Estimates, from a fitted model

Columns: ML-estimated thermal conductivity κ [W/m·K]; ML-estimated ΔH_f [eV/atom]; ML-estimated volume per atom [Å³]
In0.49Sn0.51Te, 0.75 -0.33 31
Ca12EuHf3Cd2As14, 1.12 -1.21 25
Fe2As0.6P1.4O7, 2.78 -2.03 11.7
Cs9Ni2O7, 0.91 -1.30 27
Li2Sm2SnS5, 0.94 -1.71 22
Er2Al2Sc2Si6O21, 4.76 -3.47 11.9
YbMg3B7, 30.4 -0.38 10.6
CaKBi, 1.77 -0.81 38
HfRe6S8Cl3, 2.49 -0.80 21
TbYO3, 3.12 -3.89 14.4
Y2Pt12N7, 14.3 -0.16 13.7
TiOSb0.29As0.71, 3.25 -1.86 15.2
Ba8Mg3P3O12F13, 1.56 -3.59 14.8
YFe12SbPt4, 11.5 -0.23 14.2
Tl3Te3As, 0.374 -0.22 33
HgTaSe3, 0.76 -0.62 24
Eu6NbCrO13, 2.38 -3.28 13.5
Na3VFeCO7, 1.95 -2.06 12.0
CeCoSb, 2.28 -0.80 22
Co7.5Ni1.5Te8, 4.93 -0.21 19.0
CsKNa2Se2, 0.88 -1.30 31
NdOS2Sb, 1.76 -1.83 21
Ca5Al2P6, 2.36 -1.19 22
Gd2.96Pb0.04Fe5O12, 4.38 -2.54 12.1